compound, symmetry, method, result
GdNbO₄, C2/c, "ML-r²SCAN, quasi-harmonic to first order", average linear CTE at 300 K (r2SCAN) 10 10⁻⁶/K
La₂OSeF₂, P6₃/m, ML-r2SCAN meta-GGA, effective mass of electrons 2.2 m0